Neural-network predictions for materials that may not exist.

TiAlN₂ (001) [rock salt (100)]/Ge (100) interface, lattice match 2
functional: ML-r²SCAN+rVV10
remark: this method failed a lab check
work of separation: 1.76 J/m²

Cr1 Ir6 Nb1 (space group #187)
functional: ML-r2SCAN
plasma frequency: 4.73 eV